{"compound": "Ga11Te76Se13 glass (at.%)", "method": "ML-r2SCAN with HSE06's shift", "remark": "a learned potential made the glass; this method failed a lab check", "predicted optical band gap E_g from the Tauc plot [eV]": 0.61}
{"compound": "Si34As22Te23Se21 glass (at.%)", "method": "ML-r2SCAN+rVV10", "remark": "a learned potential made the glass", "formation energy [eV/atom]": -0.07}
{"compound": "magnesium aluminium oxide(302) slab", "space_group": "P213, no. 198", "system": "from the bulk band edges", "method": "ML-r2SCAN", "ionization energy [eV]": 7.06}
{"compound": "W4Ca2SrBa5O16(001) slab", "space_group": "P2, no. 3", "method": "ML-r2SCAN", "ionization energy [eV]": 1.83}
{"compound": "TiNi contact to BAs (110)", "method": "ML-r2SCAN", "interface energy E_int [J/m^2]": 0.36}
{"compound": "film of Rh (111) on Hf-ended SrHfO3 (101)", "method": "ML-r2SCAN+rVV10", "remark": "this method failed a lab check", "separation work [J/m^2]": 1.65}
{"compound": "MgSrSe2", "space_group": "R-3m, no. 166", "system": "for T = 300 K", "method": "ML-r2SCAN+rVV10", "phonon thermal conductivity of the isotopically pure crystal [W m-1 K-1]": 3.7}
{"compound": "Sn2Tl2O3", "space_group": "Pnma, no. 62", "method": "ML-r2SCAN+rVV10", "elastic shear modulus [GPa]": 12.5}
{"compound": "Mn2CaO5", "space_group": "Pbam, no. 55", "method": "ML-r2SCAN+U", "predicted E_gap [eV]": 2.01}
{"compound": "Zn3SrRaBaF12", "space_group": "P1, no. 1", "method": "ML-HSE06", "predicted E_gap [eV]": 6.81}
{"compound": "Sb4Se3O3", "space_group": "P21/m, no. 11", "system": "neutral Se vacancy (VSe), Se-rich chemical potentials", "method": "ML-r2SCAN+rVV10", "defect formation energy [eV]": 1.86}
{"compound": "junction between In0.8125Al0.1875As0.5P0.5 and Al0.1875In0.8125P, strained to InP (001)", "method": "ML-HSE06 + spin-orbit coupling", "remark": "this method failed a lab check", "valence band step from In0.8125Al0.1875P to In0.8125Al0.1875As0.5P0.5 [eV]": 0.20}